Estimates for ideal, clean interfaces

1. Rh(100) [Fm-3m]/TbNiSb(110) [F-43m]: surrogate r2SCAN+rVV10 (remark: this method failed a lab check: work of separation) work of separation (WoS) 3.63 J m-2
2. I4/mmm Gd2BiO2(101) on Pnnm InS(100): surrogate r2SCAN+rVV10 (remark: this method failed a lab check: work of separation) work of separation (WoS) 0.9 J m-2
3. P4/mmm MnPt(101) on Cmcm MgTi2O5(110): surrogate r2SCAN+rVV10 (remark: this method failed a lab check: work of separation) work of separation (WoS) 1.38 J m-2
4. Y<sub>5</sub>Si<sub>3</sub>(10-10) [P6<sub>3</sub>/mcm]/CaBr<sub>2</sub>(010) [Pnnm]: surrogate r2SCAN+rVV10 (remark: this method failed a lab check: work of separation) work of separation (WoS) 0.82 J m-2
5. MoO<sub>2</sub>(100) [P2<sub>1</sub>/c]/Zn<sub>2</sub>PN<sub>3</sub>(100) [Cmc2<sub>1</sub>]: surrogate r2SCAN+rVV10 (remark: this method failed a lab check: work of separation) work of separation (WoS) 2.17 J m-2
6. Bi(01-12) [R-3m]/InSb(110) [F-43m]: surrogate r2SCAN+rVV10 (remark: this method failed a lab check: work of separation) work of separation (WoS) 0.64 J m-2
7. Bi<sub>2</sub>O<sub>3</sub>(010) with a CoAl(110) overlayer: surrogate r2SCAN+rVV10 (remark: this method failed a lab check: a work of adhesion's change between two substrates) interfacial cleavage energy 1.16 J m-2
8. Pbcn W2C(010) on Cmcm CaTi2O4(010): surrogate r2SCAN+rVV10 work of separation (WoS) 3.3 J m-2